Estimates for ideal, clean interfaces

Crystal; Method; Remark; W_sep [J m⁻²]
P63mc MoN(10-10)/I-43d Y2C3(100) interface; estimated r2SCAN+rVV10; -; 2.37
Fm-3m ZrO2(110)/P-3m1 SrZn2P2(0001) interface; estimated r2SCAN+rVV10; -; 1.24
Fm-3m Al(110)/Pnma TiB(001) interface; estimated r2SCAN+rVV10; -; 3.28
Pm-3m TbZn(100)/Pm-3m Ni3Si(110) interface; estimated r2SCAN+rVV10; -; 4.15
P42/mnm RuO2(110)/R-3c Ni3C(10-14) interface; estimated r2SCAN+rVV10; -; 2.61
Im-3m Li(100)/I4/mcm TiSb2(110) interface; estimated r2SCAN+rVV10; -; 1.68
Cmcm CaAg(010)/P63/mcm Sc5Ge3(0001) interface; estimated r2SCAN+rVV10; -; 1.47
Cc Cu2GeS3(010)/Fm-3m BaF2(110) interface; estimated r2SCAN+rVV10; -; 0.32
C2/c YNbO4(010)/Pnma GaO2H(100) interface; estimated r2SCAN+rVV10; -; 0.44
Fm-3m Cs2TeBr6(100)/I41/amd BaCu2O2(001) interface; estimated r2SCAN+rVV10; -; 0.36
Fm-3m NiSi2(111)/Pm-3m TmIn3(110) interface; estimated r2SCAN+rVV10; -; 1.85
P6/mmm VB2(10-11)/P42/mnm SnO2(100) interface; estimated r2SCAN+rVV10; this method failed a lab check: work of separation; 2.02